These calculated values have been blurred a little, so none is exact

Within approximate HSE06 hybrid DFT, a vacancy–arsenic defect pair (V(Ge)–As(Si)) in zinc blende SiGe (atomically ordered alloy) (remark: As_Si–v_Ge(-2) can rearrange into a lower defect; v_Ge(-3) can rearrange into a lower defect) is found to have a complex binding energy for (As(Si)-V(Ge))²⁻ from As(Si)⁺ + V(Ge)³⁻ (positive if bound) of 1.97 eV. An oxygen divacancy (V(O)–V(O)) in baddeleyite (ZrO2) was studied in approximate HSE06 hybrid DFT, where its complex binding energy for (V(O)-V(O))⁰ from V(O)⁰ + V(O)⁰ (positive if bound) equals -0.13 eV. A nitrogen–tin defect pair (N(i)–Sn(Hf)) in monoclinic HfO2 was studied in approximate HSE06 hybrid DFT (remark: N_i can rearrange into a lower defect), where its complex binding energy for E_F = E_v + E_g/2 (positive if bound) equals 0.32 eV. F on O's site next to Hf on Y's site in cubic Y2O3 (Ia-3) was studied in approximate HSE06 hybrid DFT, where its complex binding energy for (F(O)-Hf(Y))²⁺ from F(O)⁺ + Hf(Y)⁺ (positive if bound) equals -0.46 eV. Within approximate HSE06 hybrid DFT, a hafnium–carbon defect pair (Hf(Al)–C(O)) in sapphire (Al2O3) (remark: C_O–Hf_Al(-3) has rearranged away from the named sites; the host may rearrange around C_O–Hf_Al(-3)) is found to have a complex binding energy for (C(O)-Hf(Al))³⁻ from C(O)²⁻ + Hf(Al)⁻ (positive if bound) of 0.38 eV. A zinc–beryllium defect pair (Zn(Al)–Be(Al)) in wurtzite AlN (P63mc) was studied in approximate HSE06 hybrid DFT, where its complex binding energy for neutral defects (positive if bound) equals 0.31 eV. As on N's site next to Mn on Ga's site in wurtzite GaN (P63mc) was studied in approximate HSE06 hybrid DFT, where its complex binding energy for neutral defects (positive if bound) equals 0.6 eV. A tellurium–tellurium defect pair (Te(P)–Te(P)) in zinc blende GaP was studied in approximate HSE06 hybrid DFT, where its complex binding energy for E_F = E_v + E_g/2 (positive if bound) equals -0.59 eV. B on Si's site next to S on C's site in 4H-SiC (P63mc) was studied in approximate HSE06 hybrid DFT, where its complex binding energy for (B(Si)-S(C))⁺ from B(Si)⁻ + S(C)²⁺ (positive if bound) equals 2.11 eV. Within approximate HSE06 hybrid DFT, a vacancy–carbon defect pair (V(N)–C(N)) in h-BN (remark: C_N–v_N(+2) has rearranged away from the named sites) is found to have a complex binding energy for (C(N)-V(N))²⁺ from C(N)⁺ + V(N)⁺ (positive if bound) of 0.9 eV. Within approximate HSE06 hybrid DFT, a titanium–carbon defect pair (Ti(In)–C(O)) in bixbyite In2O3 is found to have a complex binding energy for (C(O)-Ti(In))²⁺ from C(O)²⁺ + Ti(In)⁺ + e⁻ (positive if bound) of 0.51 eV. A vacancy–silver defect pair (V(Zn)–Ag(Zn)) in zincite (ZnO) was studied in approximate HSE06 hybrid DFT, where its complex binding energy for neutral defects (positive if bound) equals 0.57 eV. Within approximate HSE06 hybrid DFT, a silicon–magnesium defect pair (Si(N)–Mg(Si)) in beta-Si3N4 is found to have a complex binding energy for (Mg(Si)-Si(N))²⁻ from Mg(Si)²⁻ + Si(N)⁰ (positive if bound) of 0.56 eV. Within approximate HSE06 hybrid DFT, a fluorine–aluminum defect pair (F(O)–Al(Hf)) in HfZrO4 (Pc) (atomically ordered alloy) is found to have a complex binding energy for (Al(Hf)-F(O))⁺ from Al(Hf)⁰ + F(O)⁺ (positive if bound) of 0.27 eV. A hydrogen–selenium defect pair (H(i)–Se(As)) in zinc blende GaAs was studied in approximate HSE06 hybrid DFT, where its complex binding energy for (Se(As)-H(i))²⁺ from Se(As)⁺ + H(i)⁺ (positive if bound) equals -0.26 eV. Al on Ga's site next to Fe on Ga's site in beta-Ga2O3 (C2/m) was studied in approximate HSE06 hybrid DFT, where its complex binding energy for neutral defects (positive if bound) equals -0.31 eV. An yttrium–nitrogen defect pair (Y(Zr)–N(O)) in zircon-type ZrSiO4 was studied in approximate HSE06 hybrid DFT, where its complex binding energy for (N(O)-Y(Zr))⁰ from N(O)⁺ + Y(Zr)⁻ (positive if bound) equals 0.92 eV. Within approximate HSE06 hybrid DFT, a sulfur–nitrogen defect pair (S(O)–N(O)) in quartz (SiO2) (P3221) is found to have a complex binding energy for neutral defects (positive if bound) of 0.14 eV. Mg on Ti's site next to N on O's site in anatase TiO2 (I41/amd) was studied in approximate HSE06 hybrid DFT, where its complex binding energy for (Mg(Ti)-N(O))⁰ from Mg(Ti)²⁻ + N(O)²⁺ (positive if bound) equals 0.75 eV. Within approximate HSE06 hybrid DFT, a selenium–nitrogen defect pair (Se(S)–N(S)) in 2H-MoS2 (remark: N_S–Se_S(-1) has its parts in two layers) is found to have a complex binding energy for (N(S)-Se(S))⁻ from N(S)⁻ + Se(S)⁰ (positive if bound) of -0.12 eV. Al on C's site next to N on C's site in C (Fd-3m) was studied in approximate HSE06 hybrid DFT, where its complex binding energy for (Al(C)-N(C))⁻ from Al(C)⁻ + N(C)⁰ (positive if bound) equals 1.52 eV. Within approximate HSE06 hybrid DFT, a vacancy–antimony defect pair (V(Sn)–Sb(Sn)) in rutile SnO2 (remark: Sb_Sn–v_Sn can rearrange into a lower defect; v_Sn can rearrange into a lower defect) is found to have a complex binding energy for (Sb(Sn)-V(Sn))²⁻ from Sb(Sn)⁺ + V(Sn)³⁻ (positive if bound) of 1.6 eV. Within approximate HSE06 hybrid DFT, an yttrium–nitrogen defect pair (Y(Hf)–N(O)) in zircon-type HfSiO4 is found to have a complex binding energy for (N(O)-Y(Hf))²⁻ from N(O)⁻ + Y(Hf)⁻ (positive if bound) of -0.72 eV. Within approximate HSE06 hybrid DFT, N on O's site next to N on O's site in hexagonal La2O3 (P-3m1) (remark: the host may rearrange around N_O–N_O(+8); N_O–N_O(+8) may not be converged; the host may rearrange around N_O(+7); N_O(+7) may not be converged; a level of N_O–N_O may be missing) is found to have a complex binding energy for Fermi level at the host's own trapped hole's level (positive if bound) of -3.55 eV. Within approximate HSE06 hybrid DFT, a zinc–antimony defect pair (Zn(Si)–Sb(Si)) in Si-I is found to have a complex binding energy for (Sb(Si)-Zn(Si))⁰ from Sb(Si)⁺ + Zn(Si)⁻ (positive if bound) of 1.17 eV. Within approximate HSE06 hybrid DFT, a rhenium–oxygen defect pair (Re(W)–O(Se)) in 2H-WSe2 (P63/mmc) (remark: the donor level of Re_W is probably too deep) is found to have a complex binding energy for (O(Se)-Re(W))⁺ from O(Se)⁰ + Re(W)⁺ (positive if bound) of -0.41 eV. Within approximate HSE06 hybrid DFT, a tin–aluminum defect pair (Sn(Ga)–Al(Zn)) in InGaZnO4 (P2/m) (atomically ordered alloy) is found to have a complex binding energy for (Al(Zn)-Sn(Ga))²⁺ from Al(Zn)⁺ + Sn(Ga)⁺ (positive if bound) of -0.1 eV. A vacancy–nitrogen defect pair (V(Se)–N(Se)) in zinc blende ZnSe was studied in approximate HSE06 hybrid DFT, where its complex binding energy for neutral defects (positive if bound) equals 1.92 eV.